Output of a DFT surrogate for possibly hypothetical materials:

With ML-r2SCAN+U, we obtain for monoclinic Al4ZnCu3P4O20 in No. 15 (remark: without LO-TO splitting) an ω_max(Γ) of 1165 cm⁻¹.